None of the values below was calculated or measured; each is a machine-learned estimate of what the named method would yield. Some random noise has been added.

If you need the total cluster binding energy for a monovacancy with one Te and two Ga substituted in its first shell in diamond-cubic Ge (Fd-3m, No. 227) (remark: all defects neutral), ML-predicted HSE gives 3.5 eV.
Q: What is the ML-predicted HSE E_bind (neutral defects, positive means attraction) for the Hf_i–Br_Si complex in Si (silicon)? A: about 2.2 eV.
In this work, the E_bind for neutral pair from neutral constituents (positive = bound) for P on Si's site next to Sc on Si's site in zinc-blende SiGe (F-43m, an ordered alloy) at the ML-predicted HSE level is 1.4 eV.
Here the binding energy (positive if they attract) (between neutral defects) for a complex of a Li atom occupying a Ge lattice site and vanadium at an interstitial site in zinc blende SiGe (ordered alloy) is given by ML-predicted HSE as 2.56 eV.
The ML-predicted HSE data give the attachment energy (one extra neutral interstitial joining a neutral cluster, positive if bound) for a single Hf interstitial bound to a vacancy decorated with two Al on adjacent substitutional sites in diamond cubic silicon (Fd-3m) as about 2.1 eV.
For substitutional cadmium on the germanium site neighboring substitutional strontium on the silicon site in zincblende SiGe (an ordered alloy), the ML-predicted HSE E_b (neutral pair from neutral constituents, energy released on pairing) is 1.74 eV.
System: an interstitial Au atom held at a cluster of one C substituted next to a vacancy in diamond cubic Si (Fd-3m); functional: ML-predicted HSE; interstitial detachment energy (cost of moving the added interstitial far from the cluster, all species neutral): 5.9 eV.
